To the reader: each result here is what a machine-learned model estimates the named functional would give, not a calculation or measurement. Some random noise has been added.

The binding energy (cost of moving the two defects far apart, all species neutral) obtained with ML-estimated HSE06 for an extra F atom between lattice sites paired with Fe at a site normally held by Ge at nearest-neighbour distance in germanium is 1.1 eV.
[ML-estimated HSE06] The association energy (energy released on pairing, with all species neutral) for Fe on the Si sublattice directly beside a single Mn atom replacing Ge in SiGe, ordered as zinc blende (the real alloy is random) is 1.61 eV.
Evaluating the pair binding energy for a single Al interstitial as a nearest neighbour of an extra Mo atom between lattice sites in Ge (remark: all defects neutral) with ML-estimated HSE06 gives 1.20 eV.
Evaluating the trap binding energy (last interstitial only, all species neutral, positive if trapped) for a vacancy whose nearest neighbours include four Ga in Ge with interstitial Ru attached with ML-estimated HSE06 gives 2.9 eV.
For reference, the ML-estimated HSE06 pair binding energy for a single Ba atom replacing Ge and C at an interstitial site in adjacent positions in the SiGe, ordered as zinc blende (the real alloy is random) lattice (remark: all defects neutral) is 1.9 eV.
We report the ML-estimated HSE06 pairing energy (isolated neutral defects minus neutral pair, positive if bound) for substitutional Ta on the Si site immediately neighbouring the Mn_Ge substitutional defect in SiGe, ordered as zinc blende (the real alloy is random) as 2.48 eV.
Q: What is the ML-estimated HSE06 total vacancy-dopant binding energy for a single Bi3PV defect in silicon (remark: all defects neutral)? A: about 7.2 eV.
The binding energy (cost of moving the two defects far apart, all species neutral) obtained with ML-estimated HSE06 for the Cl interstitial with Re at a site normally held by Si as its nearest neighbour in Si is 1.8 eV.
The ML-estimated HSE06 functional places the pair binding energy (neutral charge states, negative if unbound) for one Sc atom in an interstitial position with the Fe_i defect as its nearest neighbour in SiGe (F-43m) at 1.5 eV.
